Rough figures, taken from calculations and perturbed at random

polar orthorhombic hafnium(IV) oxide in Pca21, Ta-for-Hf substitution neighboring a N-for-O substitution / approximate DFT-HSE06 (remark: some electrons of N_O–Ta_Hf(-4) may be the host's own; some electrons of N_O–Ta_Hf(-5) may be the host's own; N_O–Ta_Hf(-5) may not be converged) / (-5/-4) charge transition level above the VBM 5.76 eV